Surrogate-model predictions

ML-r2SCAN+rVV10 run on Cmcm YSi(001) on P63mc CdS(10-10) (remark: this method failed a lab check: work of separation) finished: work of separation = 1.17 J/m²
ML-r2SCAN+rVV10 run on cubic TbHg(111)/cubic Ta(111) finished: work of separation = 3.19 J/m²
ML-r2SCAN+rVV10 run on Cmcm V2B3(010) on C2/m CuAl(11-2) finished: work of separation = 3.85 J/m²
ML-r2SCAN+rVV10 run on rhombohedral Ga2O3(10-11)/rhombohedral CdCN2(01-12) finished: work of separation = 1.06 J/m²